Estimated by a model fitted to DFT

At the ML-estimated r2SCAN level, the interstitial Ru atom in the +1 charge state in InP (F-43m) (zinc-blende) shows a migration barrier of 0.87 eV.
According to ML-estimated r2SCAN, Cl atom at an interstitial site in charge state -1 in silicon has a diffusion barrier of 1.11 eV.
At the ML-predicted HSE06 level, interstitial Ge atoms [-2] in WS2 (bulk 2H) shows a migration enthalpy of 1.11 eV.
According to estimated r²SCAN, interstitial vanadium diffusion in monoclinic ZrO2 (#14) (5+ charge state) has a migration barrier of 2.04 eV.
According to ML-estimated r2SCAN, the -4 state of Zn substituting Si and migrating via a Si vacancy in SiC (P63mc) (4H) has a hopping barrier for long-range diffusion of 3.53 eV.
At the ML-estimated r2SCAN level, Re substituting B and migrating via a B vacancy carrying total charge -1 in zinc-blende BAs shows a migration barrier of 3.48 eV.
At the ML-estimated r2SCAN level, the interstitial Se atom [0] in zinc-blende CdTe shows a diffusion barrier of 0.62 eV.
According to ML-estimated r2SCAN, the +3 state of interstitial La atoms in BN (hexagonal) has a rate-limiting migration barrier of 0.85 eV.
According to surrogate HSE06, the interstitial Sb atom, q = +1 in litharge-type SnO has a diffusion barrier of 0.79 eV.
At the surrogate r2SCAN level, the -2 state of N interstitial in ZnTe (zinc-blende) shows a diffusion barrier of 1.06 eV.
At the estimated r2SCAN level, the +3 state of Co atom at an interstitial site in Y2O3 (bixbyite) shows an energy barrier for diffusion (excluding formation) of 1.55 eV.